Predictions of a model fitted to DFT for real and hypothetical materials (not first-principles results)

Task: estimate the ML-r²SCAN+rVV10 result for YBi3As4O16 in P-4, #81.
Answer: Poisson ratio 0.320

Q: What does ML-r²SCAN give for GaMnS3 in C2/m, #12?
A: The lead of parallel spins over the best other order is -20 meV per magnetic atom.